# Learned estimates of DFT results for known or invented materials (not first-principles results)

With ML-r2SCAN+rVV10 with HSE06 band edges, we obtain for Ag vacancy in AgAuTeS3 (P21/m) (in the growth that favours it most) (remark: further charges may be stable) a formation energy with Fermi level at valence band top (charge -1) of 0.83 eV.